Output of a DFT surrogate (not first-principles results):

According to ML-r2SCAN meta-GGA, InSc3S6 (space group R3, #146) has an E_form of -1.78 eV per atom.
According to ML-HSE06, on the structure from r2SCAN, LaTlLi2O4 (space group I-42m, #121) has an electronic contribution to the relative permittivity at the HSE06 level of 4.26.
At the ML-r2SCAN+U level, AgInO2(01-12) (space group R-3m, #166) shows an ionisation energy of 5.65 eV.
According to ML-HSE06 on a learned potential's paths, O vacancy diffusion in Bi2SiO5 (bismuth metasilicate) (space group Pnma, #62) (ion charge: -2, path: the easiest) has a migration energy ΔEm of 0.44 eV.
According to ML-r2SCAN meta-GGA, Sr2Sb2O2S3(010) (space group C2/m, #12) (from the bulk band edges) has an ionisation energy of 3.96 eV.
At the ML-r2SCAN+rVV10 with HSE06 band edges level, I4/mmm TiAl3(101) on Fd-3m Ge(110), fit 2 (remark: this method failed a lab check) shows a φBn of 0.58 eV.
At the ML-r2SCAN+rVV10 with HSE06 band edges level, a Se-on-Zn antisite (Se_Zn) in CdZnSe2 (space group P-4m2, #115) (at the allowed chemical potentials that minimize its formation energy) (remark: further charges may be stable) shows a defect formation energy at mid-gap of 1.52 eV.
According to ML-r2SCAN meta-GGA, amorphous aluminum tantalum silicon oxide (Ta/(Al+Ta+Si) = 0.37, Si/(Al+Ta+Si) = 0.11) (remark: a learned potential made the glass) has a per-atom formation energy of -3.02 eV per atom.
According to ML-r2SCAN+rVV10 with HSE06 band edges, R3m GeTe(11-20) on P42/mmc PtS(100) has a barrier height for holes going from GeTe to PtS of 0.63 eV.
At the ML-r2SCAN+rVV10 level, In3AsS6 (space group R3, #146) (at T = 300 K) shows a lattice thermal conductivity κ_pure of isotopically pure material of 1.67 W/m·K.
At the ML-r2SCAN with HSE06's shift level, amorphous Hf-P-Ge (7 at.% P and 7 at.% Ge, balance Hf) (remark: a learned potential made the glass; this method failed a lab check) shows a predicted band gap energy by the Tauc method of 2.74 eV.
According to ML-r2SCAN+rVV10 with HSE06 band edges, the WB(112)/In4Se3(100) interface (remark: this method failed a lab check) has a φBn of 0.05 eV.